# Approximate values from a learned model for possibly hypothetical materials (not calculations)

formula  symmetry  functional  bulk modulus [GPa]
C<sub>11</sub>H<sub>9</sub>F<sub>2</sub>N<sub>5</sub>OS  P-1, triclinic  ML-r²SCAN  11.7
VPt<sub>3</sub>N<sub>4</sub>  Cmmm, orthorhombic  ML-r²SCAN  270
Al3InSbP13  Cm  ML-r2SCAN+rVV10  61
IrNiZnZrY<sub>2</sub>La  P-6m2, hexagonal  ML-r²SCAN  78
AlRu<sub>5</sub>Y<sub>2</sub>Si<sub>2</sub>  P4/mbm, tetragonal  ML-r²SCAN  183
Sb<sub>2</sub>OSe<sub>2</sub>  I4/mmm, tetragonal  ML-r2SCAN+rVV10  55
HfMnO<sub>4</sub>  Imma, orthorhombic  ML-r2SCAN+U  197
HgMg<sub>2</sub>SeS<sub>2</sub>  Cmc2<sub>1</sub>, orthorhombic  ML-r²SCAN  55
Pd<sub>6</sub>Ca<sub>9</sub>H<sub>2</sub>  P3m1, trigonal  ML-r²SCAN  43.0
SnCrTiHgO<sub>6</sub>  P1, triclinic  ML-r2SCAN+U  126
GaZnSiN<sub>3</sub>  P2<sub>1</sub>, monoclinic  ML-r²SCAN  207
Ru<sub>3</sub>CoMn<sub>2</sub>K<sub>6</sub>N<sub>6</sub>  Pmmm, orthorhombic  ML-r²SCAN  50.0
Co<sub>5</sub>Si<sub>3</sub>Ge  Imma, orthorhombic  ML-r²SCAN  219
MnBaGeS<sub>4</sub>  Fdd2, orthorhombic  ML-r2SCAN+rVV10  37.1
MnAsO<sub>4</sub> (manganese(III) arsenate)  Cmmm, orthorhombic  ML-r2SCAN+U  192
AmCe<sub>6</sub>O<sub>12</sub>  R-3, rhombohedral  ML-r²SCAN  150